Machine-learning estimates, not calculations

A defect pair of substitutional B on the Zr site and substitutional W on the Zr site in zirconium silicate (ZrSiO₄) [I4₁/amd] was studied in ML-HSE06, where its pairing energy (positive means attraction) for B_Zr⁻ + W_Zr⁺ → (B_Zr-W_Zr)⁰ equals 0.64 eV.